Q: What does ML-r²SCAN give for the Ga2GeO4(1 0 0) surface (space group Ama2) (from the bulk band edges)?
A: The ionisation energy is 7.0 eV.

Task: estimate the ML-HSE06 result for the (010) surface of Ag3SbS4 (space group Pmn21) (from the bulk band edges).
Answer: ionisation energy 6.2 eV

Task: estimate the ML-r²SCAN+U result for the MnCr2Ti3(PO4)6(0 1 0) surface (space group P1) (from the bulk band edges).
Answer: ionisation energy 5.3 eV

Task: estimate the ML-r²SCAN+U result for the (100) surface of CuFeV2O7 (space group C2) (from the bulk band edges).
Answer: ionisation energy 6.0 eV